Machine-learning estimates, not calculations

ScPtSb(110) on tetragonal ZrO<sub>2</sub>(100); ML-estimated r2SCAN+rVV10; separation work: 1.49 J/m²
I4/mcm Ni2B(211) on P63/mmc La(0001); ML-estimated r2SCAN+rVV10; separation work: 3.45 J/m²
Pt<sub>2</sub>Si(101) on Pd(111); ML-estimated r2SCAN+rVV10; separation work: 3.16 J/m²
Ce(001) on Si3N4(10−10) (α-silicon nitride structure); ML-estimated r2SCAN+rVV10 (remark: this method failed its lab check); ideal work of separation (W<sub>sep</sub>): 3.2 J/m²
AgMg(110)–InTaO<sub>4</sub>(−111) (wolframite type) interface; ML-estimated r2SCAN+rVV10 (remark: this method failed a lab check: a work of adhesion's change between two substrates); ideal work of separation (W<sub>sep</sub>): 1.36 J/m²
VIr<sub>3</sub>(100) on Ir<sub>3</sub>Si(110); ML-estimated r2SCAN+rVV10; separation work: 7.68 J/m²
P63/mmc Cd(10-10) on P-3m1 BaMg2Sb2(10-11); ML-estimated r2SCAN+rVV10 (remark: this method failed a lab check: work of separation); separation work: 0.71 J/m²
HgCdTe<sub>2</sub>(112) [zincblende (110)] on Ga<sub>2</sub>AsP(100) [zincblende (110)]; ML-estimated r2SCAN+rVV10; separation work: 0.64 J/m²
Tl(0001) on VP(10-10); ML-estimated r2SCAN+rVV10; separation work: 1.11 J/m²
fcc Co(100) on MgTiO<sub>3</sub>(01-12); ML-estimated r2SCAN+rVV10 (remark: this method failed a lab check: work of separation); separation work: 1.38 J/m²
Hf(10-11) on TbN(100); ML-estimated r2SCAN+rVV10 (remark: this method failed a lab check: work of separation); separation work: 2.99 J/m²
Au(111) on SnF<sub>4</sub>(001); ML-estimated r2SCAN+rVV10 (remark: this method failed a lab check: work of separation); separation work: 0.32 J/m²
V(110) on MgB<sub>2</sub>(10-11); ML-estimated r2SCAN+rVV10; separation work: 4.36 J/m²
SnO<sub>2</sub>(101) on SrF<sub>2</sub>(111); ML-estimated r2SCAN+rVV10; separation work: 1.27 J/m²
AcH<sub>2</sub>(110) on AgGaSe<sub>2</sub>(101); ML-estimated r2SCAN+rVV10 (remark: this method failed a lab check: work of separation); separation work: 1.48 J/m²
NaHF<sub>2</sub>(11-20) on TaVO<sub>5</sub>(101); ML-estimated r2SCAN+rVV10; separation work: 0.78 J/m²
TiO(001) on CoSn<sub>2</sub>(101); ML-estimated r2SCAN+rVV10; separation work: 1.75 J/m²
Ni<sub>3</sub>N(0001) on HfTe<sub>5</sub>(010); ML-estimated r2SCAN+rVV10; separation work: 1.37 J/m²
NbIr(101) on Ti(10-10); ML-estimated r2SCAN+rVV10; separation work: 4.69 J/m²
Be(0001) on BaMoO<sub>3</sub>(110); ML-estimated r2SCAN+rVV10; separation work: 1.95 J/m²
Fd-3m Ge(110) on P4/nmm LaCuOS(102); ML-estimated r2SCAN+rVV10; separation work: 1.12 J/m²
Nb<sub>2</sub>Se(001) on Pd<sub>7</sub>Se<sub>4</sub>(010); ML-estimated r2SCAN+rVV10; separation work: 1.68 J/m²
NbPd<sub>3</sub>(001) on CaI<sub>2</sub>(0001); ML-estimated r2SCAN+rVV10 (remark: this method failed a lab check: work of separation); separation work: 0.58 J/m²
CuAu<sub>3</sub>(111) on Ta<sub>5</sub>Ge<sub>3</sub>(110); ML-estimated r2SCAN+rVV10; separation work: 3.64 J/m²
Ho(10-10) on K<sub>2</sub>O(111); ML-estimated r2SCAN+rVV10 (remark: this method failed a lab check: work of separation); separation work: 0.87 J/m²
NbIr<sub>3</sub>(100) on Ta(110); ML-estimated r2SCAN+rVV10; separation work: 6.72 J/m²
Dy<sub>2</sub>O<sub>2</sub>Te(103) on Ca<sub>2</sub>PI(0001); ML-estimated r2SCAN+rVV10; separation work: 0.24 J/m²
P2/c ScTaO4(010) on Pna21 CdP2(010); ML-estimated r2SCAN+rVV10; separation work: 0.62 J/m²
CuPd(110)–CaSnO<sub>3</sub>(001) (orthorhombic perovskite type) interface; ML-estimated r2SCAN+rVV10 (remark: this method failed a lab check: a work of adhesion's change between two substrates); ideal work of separation (W<sub>sep</sub>): 1.5 J/m²
NiSb(10-10) on TaN(10-10) (P-62m); ML-estimated r2SCAN+rVV10; separation work: 2.51 J/m²
P-3m1 TiTe2(0001) on Pbam Y4C5(110); ML-estimated r2SCAN+rVV10; separation work: 1.22 J/m²
Hf(0001)–TaSi<sub>2</sub>(10−11) (C40 type) interface; ML-estimated r2SCAN+rVV10 (remark: this method has passed no lab check, and failed one on pairs that react); ideal work of separation (W<sub>sep</sub>): 3.92 J/m²